Machine-learning estimates, not calculations

## Pbcn FeAl3Si2(001)/C2/m Ni3Sn4(001)
ML-estimated r2SCAN+rVV10 results
work of separation W_sep: 2.37 J/m2

## Fm-3m TiC(100) on Pmmn Ag3Sn(001)
ML-estimated r2SCAN+rVV10 results
work of separation W_sep: 1.6 J/m2

## P63/mmc NiAs(10-10)/Fm-3m SrF2(111)
ML-estimated r2SCAN+rVV10 results
remark: this method failed a lab check: work of separation
work of separation W_sep: 0.23 J/m2

## film of CuPd(110) on orthorhombic perovskite-structured LaInO3(100)
ML-estimated r2SCAN+rVV10 results
remark: this method failed a lab check: a work of adhesion's change between two substrates
work of separation W_sep: 1.49 J/m2

## Fm-3m Al(111)/Pm-3m SrMg(111)
ML-estimated r2SCAN+rVV10 results
work of separation W_sep: 1.5 J/m2

## film of Ag(111) on BN(110) (zinc blende type)
ML-estimated r2SCAN+rVV10 results
remark: this method failed its lab check
work of separation W_sep: 0.94 J/m2

## Fm-3m TbAs(100)/Fm-3m LaTe(100)
ML-estimated r2SCAN+rVV10 results
work of separation W_sep: 1.04 J/m2

## P63/mmc RhTe(10-10)/I-42d MgSiAs2(101)
ML-estimated r2SCAN+rVV10 results
remark: this method failed a lab check: work of separation
work of separation W_sep: 0.93 J/m2